Estimates, from a fitted model

For each compound: ML-estimated total thermal conductivity [W/m·K]; ML-estimated Debye temperature [kelvin]; ML-estimated melting temperature T_m [K]; ML-estimated formation enthalpy [eV atom⁻¹]; ML-estimated CTE [10⁻⁶/K]
Na₃InP₀.₁As₁.₉ | 1.35 248 1011 -0.52 25.4
Ga5O12Pr3 | 6.4 500 1969 -2.86 8.0
samarium pyrogermanate (No. 76) | 2.06 431 1720 -2.90 8.0
P₇Rh₁₂Yb₂ | 5.6 315 1735 -0.92 10.8
BiLiTe₂ | 0.70 175 1005 -0.54 23.8
CeZr4Sb12 | 4.20 264 1577 -0.67 12.5
C2/m Ca3Mg2As4 | 2.33 319 1630 -1.10 14.8
O₉Rb₂Sn₄ | 3.89 386 1753 -1.98 9.2
Na3CsSnO4 | 1.48 303 1190 -1.83 21.2
BeAl₁.₉₈₂Fe₀.₀₁₈O₄ | 29.0 1039 2137 -3.41 7.2
GaPd₀.₂Ca₀.₈ | 22.3 299 1121 -0.60 19.2
Cs₄CuO₈RuW | 1.02 205 1160 -1.79 18.0
AlBa₃Sb₃ | 0.84 182 1413 -1.05 15.2
BaSiTe₃ | 0.62 149 1126 -0.96 17.5
Ce3NiIr2S10 | 2.01 283 1606 -1.41 10.9
Ho₂S₇Ti₂ | 0.93 323 1536 -1.84 13.6